Surrogate-model predictions

estimated r2SCAN+rVV10 gives Fm-3m Rh(100) on Pmmn TaNi3(010) a work of separation of 5.21 J/m².
estimated r2SCAN+rVV10 gives Pm-3n W(111) on P21/c Co2Al9(101) a work of separation of 4.9 J/m².
estimated r2SCAN+rVV10 gives PtCoO2(01−12) with a Zr(0001) overlayer (remark: this method has passed no lab check, and failed one on pairs that react) a work of separation of 4.43 J/m².
estimated r2SCAN+rVV10 gives Fm-3m Co(111) on I4/mcm Ta2Si(211) a work of separation of 4.52 J/m².
estimated r2SCAN+rVV10 gives I4/mcm Pt3Ge(101) on Pm-3m ThTe(110) a work of separation of 2.9 J/m².
estimated r2SCAN+rVV10 predicts that P6_3/mmc ScAl3C3(0001) with an Immm Sr2PdO3(001) overlayer has a work of separation of 1.74 J/m².
estimated r2SCAN+rVV10 gives Pna2_1 ZnGeN2(100) with a P6_3/mmc Dy(10-11) overlayer (remark: this method failed a lab check: work of separation) a work of separation of 3.22 J/m².
estimated r2SCAN+rVV10 predicts that Pmc2_1 ScAlN2(110) [wurtzite (10-10)] with a C2/m CuAl(001) overlayer (remark: this method failed a lab check: work of separation) has a work of separation of 1.95 J/m².
estimated r2SCAN+rVV10 gives Li2O(111) with an Au(111) overlayer (remark: this method failed a lab check: a work of adhesion's change between two substrates) a work of separation of 0.64 J/m².
estimated r2SCAN+rVV10 predicts that Fm-3m Ag(100) with a Fm-3m LaSe(100) overlayer has a work of separation of 1.23 J/m².
estimated r2SCAN+rVV10 predicts that Pa-3 PdAs2(111) on P3121 GaPO4(0001) (remark: this method failed a lab check: work of separation) has a work of separation of 1.52 J/m².
estimated r2SCAN+rVV10 predicts that I4/mcm RbN3(100) with a Pnma CuSbS2(001) overlayer has a work of separation of 0.4 J/m².
estimated r2SCAN+rVV10 gives R-3 ZnTiO3(0001) on R-3m RbSmSe2(0001) a work of separation of 0.47 J/m².
estimated r2SCAN+rVV10 gives P4/nmm SnO(001) on Pnma GeSe(100) a work of separation of 0.33 J/m².
estimated r2SCAN+rVV10 gives I4/mmm NbGa3(101) with a C2/m TaTe2(20-1) overlayer a work of separation of 1.1 J/m².
estimated r2SCAN+rVV10 predicts that Cmcm TiSi2(021) with a Fm-3m Ag(110) overlayer has a work of separation of 1.96 J/m².
estimated r2SCAN+rVV10 gives Fm-3m HfN(100) with a P-3m1 Ta2C(0001) overlayer a work of separation of 2.95 J/m².
estimated r2SCAN+rVV10 predicts that C2/c BiVO4(010) with an I4/mmm NbGa3(112) overlayer (remark: this method failed a lab check: work of separation) has a work of separation of 1.38 J/m².
estimated r2SCAN+rVV10 predicts that Pm-3m SmRh(110) with a P-31c Ti3O(10-11) overlayer has a work of separation of 3.37 J/m².
estimated r2SCAN+rVV10 gives Pm-3m Ti3AlN(110) on I4/m Nb5Se4(110) a work of separation of 2.58 J/m².
estimated r2SCAN+rVV10 predicts that Fm-3m Al(110) with a Fm-3m ThN(111) overlayer has a work of separation of 2.59 J/m².
estimated r2SCAN+rVV10 predicts that P4_2/mnm IrO2(101) with a P6/mmm CoSn(0001) overlayer has a work of separation of 3.02 J/m².
estimated r2SCAN+rVV10 gives P-3m1 CaMg2Sb2(0001) with a Fd-3m SrPd2(111) overlayer (remark: this method failed a lab check: work of separation) a work of separation of 1.37 J/m².
estimated r2SCAN+rVV10 predicts that Pm-3n Nb3Te(100) with a Pnnm CuSe2(010) overlayer has a work of separation of 3.09 J/m².
estimated r2SCAN+rVV10 gives Im-3m W(110) on C2/c Lu2SiO5(20-1) (remark: this method failed a lab check: work of separation) a work of separation of 1.8 J/m².
estimated r2SCAN+rVV10 gives Pnma FeB(110) with a Fm-3m Al(111) overlayer a work of separation of 2.97 J/m².
estimated r2SCAN+rVV10 gives Fm-3m YN(100) with a P-3m1 NiTe2(0001) overlayer (remark: this method failed a lab check: work of separation) a work of separation of 0.79 J/m².
estimated r2SCAN+rVV10 gives Cmcm Ta3N5(001) with a Pnma CoB(001) overlayer (remark: this method failed a lab check: work of separation) a work of separation of 2.74 J/m².
estimated r2SCAN+rVV10 predicts that Pm-3m ScPt(110) with a C2/m Nb6C5(021) overlayer has a work of separation of 3.1 J/m².
estimated r2SCAN+rVV10 predicts that P6_3/mmc BaNiO3(11-20) with a P-31m CdAs2O6(10-10) overlayer has a work of separation of 1.2 J/m².
estimated r2SCAN+rVV10 predicts that Pnma Sr3SiO(100) on R-3c GaF3(10-14) has a work of separation of 1.75 J/m².
estimated r2SCAN+rVV10 gives I-4 Ni3P(100) with an I4/mmm Mn3Ga(001) overlayer a work of separation of 3.73 J/m².